Surrogate-model predictions

Q: What does ML-estimated hybrid DFT (HSE06) give for Zn on O's site next to interstitial Fe in wurtzite ZnO [P63mc]?
A: The complex binding energy for (Zn$_{\mathrm{O}}$–Fe$_{\mathrm{i}}$)$^{×}$ formed from Zn$_{\mathrm{O}}^{×}$ + Fe$_{\mathrm{i}}^{×}$ (positive means attraction) is 1.07 eV.

Task: estimate the ML-estimated hybrid DFT (HSE06) result for substitutional tungsten on the zirconium site neighboring substitutional barium on the zirconium site in monoclinic ZrO$_{2}$ [P2$_{1}$/c, monoclinic].
Answer: complex binding energy for neutral pair from neutral constituents (positive means attraction) 4.46 eV

Q: What does ML-estimated hybrid DFT (HSE06) give for Au migration by the interstitial mechanism in GaP [F-43m] (zinc-blende, charge -1)?
A: The migration barrier is 0.67 eV.

Q: What does estimated hybrid DFT (HSE06) give for Zr on Cd's site next to a vacancy of Cd in zinc-blende CdTe [F-43m] (remark: shallow levels aren't counted)?
A: The transition level (+2/0) above E$_{v}$ is 0.11 eV.

Task: estimate the surrogate hybrid DFT (HSE06) result for a substitutional platinum atom neighboring a substitutional germanium atom in Si (remark: shallow levels aren't counted).
Answer: donor level (+1/0) above E$_{v}$ 0.34 eV

Task: estimate the ML-estimated hybrid DFT (HSE06) result for substitutional potassium on the gallium site neighboring substitutional fluorine on the arsenic site in GaAs.
Answer: complex binding energy for (F$_{\mathrm{As}}$–K$_{\mathrm{Ga}}$)′′ formed from F$_{\mathrm{As}}^{×}$ + K$_{\mathrm{Ga}}$′′ (positive means attraction) 1.9 eV

Q: What does ML-hybrid DFT (HSE06) give for substitutional copper on the tungsten site neighboring substitutional silver on the tungsten site in 2H-WS$_{2}$ (remark: shallow levels aren't counted)?
A: The acceptor level (0/-1) above E$_{v}$ is 0.26 eV.

Task: estimate the ML-estimated hybrid DFT (HSE06) result for the lithium interstitial neighboring substitutional yttrium on the gallium site in GaN.
Answer: complex binding energy for neutral pair from neutral constituents (positive means attraction) 0.11 eV

Task: estimate the ML-hybrid DFT (HSE06) result for substitutional indium on the hafnium site neighboring substitutional boron on the hafnium site in monoclinic HfO$_{2}$ [P2$_{1}$/c, monoclinic].
Answer: complex binding energy for (B$_{\mathrm{Hf}}$–In$_{\mathrm{Hf}}$)′′′ formed from B$_{\mathrm{Hf}}$′′ + In$_{\mathrm{Hf}}$′ (positive means attraction) -0.12 eV

Q: What does surrogate hybrid DFT (HSE06) give for N on O's site next to O on Ga's site in β-Ga2O3 [C2/m]?
A: The complex binding energy for neutral pair from neutral constituents (positive means attraction) is 2.57 eV.

Q: What does ML-predicted hybrid DFT (HSE06) give for Co migration by the interstitial mechanism in MgO [Fm-3m] (rock-salt, charge +2)?
A: The migration barrier is 0.53 eV.

Q: What does ML-predicted hybrid DFT (HSE06) give for substitutional oxygen on the nitrogen site neighboring substitutional iron on the aluminum site in AlN (remark: shallow levels aren't counted)?
A: The donor level (+1/0) above E$_{v}$ is 2.34 eV.

Q: What does ML-hybrid DFT (HSE06) give for Ba on Al's site next to Ge on Al's site in α-Al2O3 [R-3c] (remark: shallow levels aren't counted)?
A: The transition level (-2/-4) above E$_{v}$ is 8.01 eV.

Q: What does ML-predicted hybrid DFT (HSE06) give for substitutional bromine on the nitrogen site neighboring substitutional beryllium on the silicon site in beta-Si$_{3}$N$_{4}$ [P6$_{3}$/m, hexagonal] (remark: shallow levels aren't counted)?
A: The donor level (+1/0) below E$_{c}$ is 5.43 eV.

Q: What does estimated hybrid DFT (HSE06) give for a carbon interstitial neighboring substitutional palladium on the silicon site in 4H-SiC?
A: The complex binding energy for (Pd$_{\mathrm{Si}}$–C$_{\mathrm{i}}$)$^{×}$ formed from Pd$_{\mathrm{Si}}$′ + C$_{\mathrm{i}}^{•}$ (positive means attraction) is 2.46 eV.

Task: estimate the ML-estimated hybrid DFT (HSE06) result for a vacancy on the silicon sublattice neighboring substitutional lutetium on the silicon site in quartz (SiO$_{2}$) [P3$_{2}$21, trigonal] (remark: shallow levels aren't counted).
Answer: double acceptor level (-1/-2) below E$_{c}$ 3.35 eV

Task: estimate the ML-predicted hybrid DFT (HSE06) result for the vanadium interstitial neighboring substitutional copper on the beryllium site in wurtzite BeO (remark: shallow levels aren't counted).
Answer: triple donor level (+3/+2) above E$_{v}$ 1.11 eV

Task: estimate the surrogate DFT (r2SCAN) result for V$_{\mathrm{Ge}}$-mediated Ag$_{\mathrm{Ge}}$ diffusion in Ge (q=+2).
Answer: migration barrier 1.05 eV

Q: What does surrogate hybrid DFT (HSE06) give for V$_{\mathrm{C}}$-mediated Sc$_{\mathrm{C}}$ diffusion in diamond-cubic C [Fd$\bar{3}$m, cubic] (q=+3)?
A: The migration barrier is 8.03 eV.

Task: estimate the estimated hybrid DFT (HSE06) result for substitutional phosphorus on the boron site neighboring substitutional molybdenum on the boron site in h-BN.
Answer: complex binding energy for (Mo$_{\mathrm{B}}$–P$_{\mathrm{B}}$)$^{×}$ formed from Mo$_{\mathrm{B}}^{×}$ + P$_{\mathrm{B}}^{×}$ (positive means attraction) 1.16 eV

Task: estimate the ML-estimated hybrid DFT (HSE06) result for substitutional selenium on the oxygen site neighboring substitutional phosphorus on the oxygen site in bixbyite In$_{2}$O$_{3}$.
Answer: complex binding energy for (P$_{\mathrm{O}}$–Se$_{\mathrm{O}}$)′ formed from P$_{\mathrm{O}}$′ + Se$_{\mathrm{O}}^{×}$ (positive means attraction) 0.27 eV

Q: What does ML-DFT (r2SCAN) give for gold diffusing interstitially in bulk 2H-WSe$_{2}$ [P6$_{3}$/mmc, hexagonal] (q=-1)?
A: The migration barrier is 1.26 eV.

Q: What does ML-hybrid DFT (HSE06) give for the iron interstitial neighboring substitutional germanium on the titanium site in rutile (TiO$_{2}$) (remark: shallow levels aren't counted)?
A: The double donor level (+2/+1) above E$_{v}$ is 1.98 eV.

Task: estimate the ML-predicted hybrid DFT (HSE06) result for the iron interstitial neighboring the beryllium interstitial in ZnTe.
Answer: complex binding energy for (Be$_{\mathrm{i}}$–Fe$_{\mathrm{i}}$)$^{×}$ formed from Be$_{\mathrm{i}}^{×}$ + Fe$_{\mathrm{i}}^{×}$ (positive means attraction) 0.39 eV